According to ML-DFT (r2SCAN), Li₃Y₄SeF₁₉ in P1̄, No. 2 (remark: without LO-TO splitting) has a top zone-centre optical mode of 580 cm^-1.